amorphous 53.8Y₂O₃-46.2SiO₂ (mol%) by an ML model of a learned potential -> specific mass 4.47 g/cm3
TiN(100)/single-layer TiS3 junction by ML-r2SCAN+rVV10 with HSE06 band edges (remark: this method failed a lab check) -> electron barrier height 0.08 eV
Rh(001) deposited on Ta2O5(111) by ML-r2SCAN+rVV10 with HSE06 band edges -> electron barrier height 1.47 eV
potassium trifluoroargentate(II) in No. 221, (310)-oriented surface by ML-r2SCAN meta-GGA -> vacuum work function 5.89 eV
Al8Ga3 in No. 12, (111)-oriented surface by ML-r2SCAN meta-GGA -> vacuum work function 4.08 eV
RbGaH3 in No. 189 by ML-HSE06 hybrid DFT -> predicted bandgap energy 4.19 eV
HfTiSb in Pnma by ML-r2SCAN+rVV10 -> shear modulus 60 GPa
Ba2Li4InPt3 in P4/nmm, (001) surface by ML-RPBE -> DFT-RPBE adsorption energy E_ads of N 0.64 eV